Approximate values from a learned model for possibly hypothetical materials (not first-principles results):

ML-DFT-r2SCAN run on GeAlAuMg (F-43m) finished: energy of formation = -0.14 eV per atom
ML-DFT-r2SCAN run on (12-32)-oriented rhombohedral SrZr4C3P2 surface (No. 166) finished: work function = 3.54 eV
ML-r2SCAN+rVV10 with HSE06 band edges run on Pm-3m CsPbBr3(100) on P3221 SiO2(01-11) finished: valence offset (film less substrate) = 4.22 eV
ML-DFT-r2SCAN run on OsB2 on Si(111) finished: interface energy = 1.20 J/m²
ML-DD-RSH-CAM with spin-orbit coupling run on AlRhO3 (R3c) finished: predicted band gap = 4.13 eV
ML-r2SCAN+U run on orthorhombic Ba3Sr3Sb4O12 (No. 29) finished: energy of formation = -2.46 eV per atom
ML-r2SCAN+rVV10 with HSE06 band edges run on cubic SrMg(100) on top of chalcopyrite CuAlTe2(001) (remark: this method failed a lab check) finished: electron barrier = 1.18 eV
ML-r2SCAN+rVV10 run on monolayer WSe2 on Sc(10-10) finished: unrelaxed work of separation = 2.05 J/m²
ML-DFT-HSE06 run on orthorhombic CuMnF4 (No. 30) finished: electronic permittivity = 2.62
ML-r2SCAN+rVV10 run on (001)-oriented monoclinic Bi2AsSe2 surface (No. 10), from the bulk band edges finished: ionization potential = 4.86 eV
ML-r2SCAN on a learned potential's paths run on hexagonal LaGaIn (No. 189), In hopping between interstitial positions, path: the easiest finished: migration barrier = 0.29 eV
ML-r2SCAN with HSE06's shift run on amorphous Sc2O3-Al2O3-HfO2 (24.6 mol% HfO2 and 18.4 mol% Al2O3, balance Sc2O3) (remark: a learned potential made the glass; this method failed a lab check) finished: predicted Tauc gap = 5.53 eV